A fitted model's guesses for possibly hypothetical materials.

Ba5 In5 Ta4 V6 (Pmmm), neutral In vacancy defect / ML-GGA-PBEsol / change in net spin moment caused by a single vacancy: 0.010 μ_B
Hf1 O6 Sr2 Ti1 (P2₁/c), neutral O vacancy defect / ML-r²SCAN / change in net spin moment caused by a single vacancy: 0.003 μ_B
Li3YS3 (R-3), neutral S vacancy / ML-r2SCAN+rVV10 / change in net spin moment caused by a single vacancy: 0.000 μ_B
Mn3 Ni2 O8 (C2/m), neutral O vacancy defect / ML-r²SCAN / change in net spin moment caused by a single vacancy: 1.711 μ_B